Estimates for ideal, clean interfaces

Task: estimate the ML-r2SCAN+rVV10 result for Fddd TiSi2 (111)/Fm-3m Co (100).
Answer: work of separation 4.3 J/m²

Task: estimate the ML-r2SCAN+rVV10 result for P63/m Ti3Se4 (10-10)/Fd-3m ZnAl2S4 (110) (remark: this method failed a lab check: work of separation).
Answer: work of separation 1.1 J/m²